Values estimated by a neural network:

At the ML-DFT-r2SCAN level, TbTiB2 in Pnma shows a reflectance (450 nm) of 41.0 %. According to ML-DFT-r2SCAN, MgTa4Co5 in P4/mmm has a reflectance (450 nm) of 51.9 %. At the ML-DFT-r2SCAN level, Sc4AlSnC2 in P-6m2 shows a reflectance (450 nm) of 40.9 %. At the ML-DFT-r2SCAN level, SrPtZnN2 in Imm2 shows a reflectance (450 nm) of 29.4 %. According to ML-DFT-r2SCAN, BaNi2Ag in R-3m has a reflectance (450 nm) of 50.3 %. According to ML-DFT-r2SCAN, Hf4Se in I-42d has a reflectance (450 nm) of 51.6 %. At the ML-DFT-r2SCAN level, GeZn6Ga6 in P6/mmm shows a reflectance (450 nm) of 86.2 %. According to ML-DFT-r2SCAN, ZrNi2Ge2 in Pmma has a reflectance (450 nm) of 46.4 %. At the ML-DFT-r2SCAN level, Si5Ag6Ge10 in P4/mmm shows a reflectance (450 nm) of 62.1 %. At the ML-DFT-r2SCAN level, MoRuCoAu in Pmmm shows a reflectance (450 nm) of 66.0 %. According to ML-DFT-r2SCAN, V6RhPd in P4/mmm has a reflectance (450 nm) of 60.2 %. At the ML-DFT-r2SCAN level, SrNi2Sc2 in I4/mmm shows a reflectance (450 nm) of 46.6 %. At the ML-DFT-r2SCAN level, Ca2ZnAu4Ga3 in P-4m2 shows a reflectance (450 nm) of 68.6 %. According to ML-DFT-r2SCAN, TaZnRu2 in Fm-3m has a reflectance (450 nm) of 53.3 %. At the ML-DFT-r2SCAN level, Mg3Ni3Zn in Cmcm shows a reflectance (450 nm) of 52.4 %. At the ML-DFT-r2SCAN level, AuRhSnSe3 in Immm shows a reflectance (450 nm) of 43.9 %. According to ML-DFT-r2SCAN, Sr2In7 in R-3m has a reflectance (450 nm) of 69.3 %. According to ML-r2SCAN+rVV10, Sc4GeTe3 in R-3m has a reflectance (450 nm) of 33.6 %. At the ML-DFT-r2SCAN level, LiGa6Sn3Au6 in P42/mcm shows a reflectance (450 nm) of 71.6 %. According to ML-DFT-r2SCAN, ordered LaTi2Ga0.5In1.5 in P-4m2 has a reflectance (450 nm) of 49.6 %. According to ML-DFT-r2SCAN, TiTa2Ir9 in P4/mmm has a reflectance (450 nm) of 61.7 %. According to ML-DFT-r2SCAN, Ca2LaNi9 in R-3m has a reflectance (450 nm) of 54.1 %. At the ML-DFT-r2SCAN level, MgAl2InN2 in Amm2 shows a reflectance (450 nm) of 38.7 %. According to ML-DFT-r2SCAN, Ta3C in R3 has a reflectance (450 nm) of 50.4 %.